Estimated by a model fitted to DFT

4H-SiC, nearest-neighbour pair of O on the C sublattice and interstitial Mn / estimated HSE06 / binding energy associated with O_C(+2) + Mn_i(+1) → O_C–Mn_i(+3): -0.71 eV
wurtzite GaN, Al_Ga-C_i pair / estimated HSE06 / complex binding energy for total charge +2: 0.16 eV